These calculated values have been blurred a little, so none is exact

## zinc-blende SiGe [F-43m], Ga on Si's site next to Sb on Si's site, an ordered alloy
approximate HSE results
binding energy (positive if they attract) (between neutral defects): 1.31 eV

## alpha-aluminum oxide [R3̄c], complex of chlorine replacing oxygen and an aluminum vacancy (Cl_O–V_Al)
approximate HSE results
remark: Cl_O–v_Al can rearrange into a lower defect; v_Al can rearrange into a lower defect
binding energy (positive if they attract) (Cl_O(+1) + v_Al(0) → Cl_O–v_Al(+1)): 2.78 eV

## Si [Fd-3m], Li migration by the interstitial mechanism, diamond-cubic, charge +1
approximate r²SCAN results
migration barrier (in all three dimensions): 0.71 eV

## wurtzite beryllium oxide, beryllium divacancy (V_Be–V_Be)
approximate HSE results
remark: v_Be–v_Be(+1) can rearrange into a lower defect; the host may rearrange around v_Be–v_Be(+1); v_Be–v_Be can rearrange into a lower defect
transition level above valence band (+1/0): 0.96 eV

## wurtzite gallium nitride [P6₃mc], complex of beryllium replacing gallium and sulfur replacing nitrogen (Be_Ga–S_N)
approximate HSE results
binding energy (positive if they attract) (between neutral defects): 3.88 eV

## zincite (zinc oxide), complex of silicon replacing zinc and an oxygen vacancy (Si_Zn–V_O)
approximate HSE results
remark: Si_Zn–v_O(+4) may not be converged
binding energy (positive if they attract) (Fermi level at the valence band's top): -1.6 eV

## wurtzite aluminum nitride [P6₃mc], complex of hafnium replacing aluminum and titanium replacing aluminum (Hf_Al–Ti_Al)
approximate HSE results
binding energy (positive if they attract) (Hf_Al(0) + Ti_Al(-1) → Hf_Al–Ti_Al(-1)): 1.02 eV

## Sc2O3 [Ia-3], Cl migration by the vacancy mechanism, bixbyite, on O's site, paired with a vacancy of O, charge +1
approximate r²SCAN results
remark: At the lowest form or the saddle a carrier is only weakly bound, and spreads over much of the supercell
migration barrier (in all three dimensions): 2.89 eV